Estimated by a model fitted to DFT

low quartz (SiO2), Te at a site normally held by O in the first coordination shell of one S atom in place of a host O atom | ML-predicted HSE06 (remark: shallow levels aren't counted) | E(+2/+1) − E_VBM 1.78 eV
zinc-blende GaAs, complex of F on the As site and interstitial Cl | estimated HSE06 (remark: shallow levels aren't counted) | E(+1/-1) − E_VBM 1.11 eV
Hf0.5Zr0.5O2 in hafnia's polar orthorhombic form, with Hf and Zr in alternate (001) planes, nearest-neighbor pair of Ti substituting for Hf and a Cd_Hf substitution | ML-HSE06 (remark: shallow levels aren't counted) | (-1/-2) level measured from the valence band maximum 1.17 eV
quartz-type GeO2, Cl_O-Y_Ge complex | ML-HSE06 (remark: shallow levels aren't counted) | +1/0 charge-state transition energy above the VBM 1.37 eV
wurtzite ZnO (P63mc), nearest-neighbour pair of one Ni atom in an interstitial position and substitutional F on the O site | surrogate HSE06 (remark: shallow levels aren't counted) | +3/+2 level relative to the VBM 0.32 eV
wurtzite BeO, Ge on Be's site next to P on O's site | surrogate HSE06 (remark: shallow levels aren't counted) | ε(+5/+4) − E_V 0.24 eV
rutile TiO2, Ge substituting for Ti adjacent to C occupying one O site | ML-predicted HSE06 (remark: shallow levels aren't counted) | (+2/-2) level measured from the valence band maximum 2.64 eV
rhombohedral LaAlO3 (R-3c), P occupying one Al site directly beside Al on the La sublattice | ML-predicted HSE06 (remark: shallow levels aren't counted) | thermodynamic charge transition level (0/-1) from the valence band 4.86 eV
alpha-Al2O3, As on O's site next to Ti on Al's site | ML-estimated HSE06 (remark: shallow levels aren't counted) | ε(+5/+4) above the valence band maximum 0.14 eV
beta-Ga2O3 (C2/m), C on O's site next to O on Ga's site | ML-predicted HSE06 (remark: shallow levels aren't counted) | energy of the +2/+1 transition above the valence band top 2.59 eV
tetragonal SrTiO3 (I4/mcm), Hf on Ti's site next to Sb on Sr's site | estimated HSE06 (remark: shallow levels aren't counted) | transition level above valence band (+3/+1) 1.84 eV
HfSiO4 (I41/amd), Cl on O's site next to interstitial K | ML-predicted HSE06 (remark: shallow levels aren't counted) | transition level above valence band (+2/0) 5.44 eV